Crystal; Space group; Method; Electronic part of the relative permittivity (εel)
KMn4BeAs4; No. 71; ML-hybrid DFT (HSE06); 9.1
Ba4SrO5; I4/m; ML-hybrid DFT (HSE06); 3.63
Cu4BeMgSn2S8; P-42m; ML-DFT (r2SCAN); 8.5
Ag2BSeS; No. 9; ML-DFT (r2SCAN); 7.98